Estimated by a model fitted to DFT

film of P-4m2 Si₃Ge(210) [diamond structure (310)] on Fm-3m NaCl(100)
functional: surrogate r²SCAN+rVV10
interface separation energy: 0.3 J/m2

film of R3m CsGeI₃(11-20) on I-42d CdSnP₂(110)
functional: surrogate r²SCAN+rVV10
interface separation energy: 0.4 J/m2

film of Pm-3n W(100) on P2/c ScTaO₄(010)
functional: surrogate r²SCAN+rVV10
remark: this method failed a lab check: work of separation
interface separation energy: 2.2 J/m2

TiAl(101) coating on Pd₂Si(0001) (Fe2P type)
functional: surrogate r²SCAN+rVV10
remark: this method has passed no lab check, and failed one on pairs that react
work of interfacial separation per unit area: 3.3 J/m2

CuPd(110) on Ti-ended Ti2SC(0001) (211 MAX structure)
functional: surrogate r²SCAN+rVV10
remark: this method has passed no lab check, and failed one on pairs that react
work of interfacial separation per unit area: 4.6 J/m2

R-3c LaAlO3(01-12) on Pna21 MgGeN2(010)
functional: surrogate r²SCAN+rVV10
interface separation energy: 1.8 J/m2

film of P4/mmm FePd(101) on F-43m CuCl(110)
functional: surrogate r²SCAN+rVV10
remark: this method failed a lab check: work of separation
interface separation energy: 1.1 J/m2

film of P-6m2 TaN(11-20) on Pnma PdGe(101)
functional: surrogate r²SCAN+rVV10
interface separation energy: 2.8 J/m2

film of Pm-3m PrCd(100) on Pm-3m PrMg(100)
functional: surrogate r²SCAN+rVV10
interface separation energy: 2.4 J/m2

R-3m MoB2(10-11) on Pnma GeS(100)
functional: surrogate r²SCAN+rVV10
remark: this method failed a lab check: work of separation
interface separation energy: 2.1 J/m2

V(110) coating on Mo-ended MoB₂(0001) (rhombohedral MoB₂ type)
functional: surrogate r²SCAN+rVV10
remark: this method has passed no lab check, and failed one on pairs that react
work of interfacial separation per unit area: 5.1 J/m2

Fm-3m HfN(100) on Fm-3m NaBr(100)
functional: surrogate r²SCAN+rVV10
remark: this method failed a lab check: work of separation
interface separation energy: 0.5 J/m2

film of I4/mmm La₂BiO₂(101) on R-3m RbHoSe₂(10-14)
functional: surrogate r²SCAN+rVV10
remark: this method failed a lab check: work of separation
interface separation energy: 0.8 J/m2

film of Pnma Pt₃Ge₂(001) on P4/nmm Bi₂OS₂(001)
functional: surrogate r²SCAN+rVV10
remark: this method failed a lab check: work of separation
interface separation energy: 0.5 J/m2

Pnma BiCuS2(001) on I41/amd BaCu2O2(001)
functional: surrogate r²SCAN+rVV10
interface separation energy: 0.9 J/m2

film of P3₁21 Te(10-10) on I-42m Cu₂CdSnTe₄(001)
functional: surrogate r²SCAN+rVV10
interface separation energy: 0.3 J/m2

Fm-3m GeTe(110) on I-42m Cu2CdGeTe4(001)
functional: surrogate r²SCAN+rVV10
interface separation energy: 0.4 J/m2

film of Im-3m W(110) on P-31c Ti₃O(0001)
functional: surrogate r²SCAN+rVV10
interface separation energy: 5.9 J/m2

film of I4₁md NbAs(103) on P4/mmm K₂PtCl₄(100)
functional: surrogate r²SCAN+rVV10
remark: this method failed a lab check: work of separation
interface separation energy: 0.3 J/m2

film of R-3 ZnSnF₆(01-12) on I-42m Ag₂BaGeS₄(110)
functional: surrogate r²SCAN+rVV10
interface separation energy: 0.4 J/m2

Pnma AlO2H(100) on P-3m1 SrMg2N2(10-11)
functional: surrogate r²SCAN+rVV10
interface separation energy: 1.2 J/m2

film of I-42d CuInSe₂(110) on Fdd2 Au₂O₃(110)
functional: surrogate r²SCAN+rVV10
interface separation energy: 2.1 J/m2

film of Pnma SrZrO₃(001) on F-43m ZnSe(110)
functional: surrogate r²SCAN+rVV10
interface separation energy: 1 J/m2

Pm-3m Pd3Sn(100) on Pm-3n W(100)
functional: surrogate r²SCAN+rVV10
interface separation energy: 4.8 J/m2